Surrogate-model predictions for real and hypothetical materials (not calculations).

monoclinic Lu2 O9 Si1 Ti2 (space group #12), missing titanium atom (v_Ti) | ML-HSE06 (remark: further charges may be stable) | (0/-1) charge transition level above the VBM: 1.79 eV
cubic ScSb(100)/rhombohedral ZnSnF6(01-12) | ML-r²SCAN+rVV10 with HSE06 band edges (remark: this method failed a lab check) | n-SBH: 0.20 eV
Cr3GaB4F16 (space group C2/m) | ML-r²SCAN | incompressibility: 17.0 GPa
interface of GaSb0.4375As0.5625 with GaSb0.1875As0.8125, strained to In0.375Al0.625As (001) | ML-HSE06 + SOC (remark: this method failed a lab check) | valence band discontinuity ΔE_v (positive if higher in GaAs0.5625Sb0.4375): 0.14 eV
tetragonal Pt5 Zn4 Zr1 (space group #123) | ML-r²SCAN+rVV10 | predicted VBM–CBM gap: 0.00 eV
TiIr3/AlGaN2(10-10) Schottky contact | ML-r²SCAN with HSE06 band edges (remark: this method failed a lab check) | n-SBH: 2.06 eV
amorphous SiO2/HfO2 with an oxide layer of 75% Dy and 25% Zr | ML-r²SCAN (remark: a learned potential made the glass; this method failed a lab check; the HfO2 is largely crystalline) | threshold-voltage change (ΔV_TH): -0.311 V
amorphous Si37Se29S34 (at.%) | ML-r²SCAN with HSE06's shift (remark: a learned potential made the glass; this method failed a lab check) | predicted E_g (Tauc): 2.85 eV
Mg2Nb2O7 (space group P21/c), interstitial Mg, in the growth that favours it most | ML-r²SCAN with HSE06 band edges (remark: further charges may be stable) | formation energy (E_F = E_g/2): -0.96 eV
BaMg2CdS4 (space group C2/m), (001) surface | ML-r²SCAN+rVV10 | valence band maximum below the vacuum level: 4.61 eV
orthorhombic Er1 Ir1 Ru1 (space group #74), neutral missing ruthenium atom (v_Ru), Ru-rich conditions | ML-r²SCAN | formation energy: 1.69 eV
amorphous La2O3–SiO2–Al2O3 (44.1 mol% La2O3, 42.5 mol% SiO2, 13.4 mol% Al2O3) | an ML model of a learned potential | mass density ρ_m: 4.91 g cm⁻³